tetragonal NaBaHf<sub>2</sub>F<sub>11</sub> (I4<sub>1</sub>/a) by ML-r2SCAN shifted to the HSE06 gap -> direct absorption edge (α = 1 μm⁻¹) 9.39 eV